Surrogate-model predictions

HfO2 (space group No. 29), niobium replacing hafnium complexed with fluorine replacing oxygen / surrogate HSE06 / binding energy (positive if they attract) (Fermi level at mid-gap): -0.19 eV